Output of a DFT surrogate for known or invented materials (not first-principles results)

Task: estimate the ML-r2SCAN meta-GGA result for rhombohedral RbCd2Zn2As2P [R-3m].
Answer: hole density of states mass 1.26 m_e

Task: estimate the ML-r²SCAN+U result for trigonal silver aluminum gallium oxide (Ag2AlGaO4) [P-3m1].
Answer: hole density of states mass 6.5 m_e

Task: estimate the ML-r²SCAN+rVV10 result for triclinic C11H9ClN2O2 [P-1].
Answer: hole density of states mass 8.1 m_e

Task: estimate the ML-r²SCAN+rVV10 result for Cu3VSeS3 [Cmc21].
Answer: hole density of states mass 1.29 m_e

Task: estimate the ML-r²SCAN+rVV10 result for orthorhombic Tl2ZnBr3Te [Immm].
Answer: hole density of states mass 1.53 m_e

Task: estimate the ML-r²SCAN+rVV10 result for triclinic K7Na7Hg7Te16Se [P1].
Answer: hole density of states mass 3.03 m_e

Task: estimate the ML-r2SCAN meta-GGA result for CuMnO4 [I41md].
Answer: hole density of states mass 2.77 m_e

Q: What does ML-r²SCAN+rVV10 give for triclinic C12H44Cl12In2N6S4 [P-1]?
A: The hole density of states mass is 10.2 m_e.

Q: What does ML-r2SCAN meta-GGA give for triclinic Ba2Y(CO3)2F3 [P1]?
A: The hole density of states mass is 13.6 m_e.

Task: estimate the ML-r²SCAN+rVV10 result for triclinic C24H20Cl2N4 [P-1].
Answer: hole density of states mass 7.2 m_e

Task: estimate the ML-r²SCAN+rVV10 result for orthorhombic thallium plutonium chloride (TlPu2Cl7) [Cmmm].
Answer: hole density of states mass 22.0 m_e

Q: What does ML-r²SCAN+U give for Bi4Mn3YO12 [C2]?
A: The hole density of states mass is 1.80 m_e.

Task: estimate the ML-r²SCAN+rVV10 result for trigonal Rb2Gd2O3S [P3m1].
Answer: hole density of states mass 5.1 m_e

Q: What does ML-r²SCAN+rVV10 give for hexagonal potassium molybdenum phosphide (K6MoP4) [P6_3mc]?
A: The hole density of states mass is 4.1 m_e.

Task: estimate the ML-r2SCAN meta-GGA result for BaZn(CO3)F2 [P63/m].
Answer: hole density of states mass 18.7 m_e

Task: estimate the ML-r²SCAN+rVV10 result for tetragonal C8H16Pd4I4S4 [P4/n].
Answer: hole density of states mass 3.83 m_e

Q: What does ML-r2SCAN meta-GGA give for monoclinic KVO2(OH)2 [P2_1]?
A: The hole density of states mass is 14.2 m_e.

Q: What does ML-r²SCAN+rVV10 give for KCuAuI6 [P1]?
A: The hole density of states mass is 3.61 m_e.

Task: estimate the ML-r2SCAN meta-GGA result for CsScO2 [Fd-3m].
Answer: hole density of states mass 8.5 m_e

Task: estimate the ML-r²SCAN+rVV10 result for triclinic Nb4Au2I13F [P1].
Answer: hole density of states mass 4.9 m_e

Q: What does ML-r2SCAN meta-GGA give for Na2TlScO4 [P2/m]?
A: The hole density of states mass is 4.1 m_e.

Task: estimate the ML-r²SCAN+rVV10 result for monoclinic C14H8Se2 [P2_1/c].
Answer: hole density of states mass 6.1 m_e

Q: What does ML-r²SCAN+U give for monoclinic Na3Mn(TeO3)(PO4) [P2_1/m]?
A: The hole density of states mass is 15.4 m_e.

Q: What does ML-r2SCAN meta-GGA give for orthorhombic calcium silver arsenide (CaAgAs) [Pnma]?
A: The hole density of states mass is 0.358 m_e.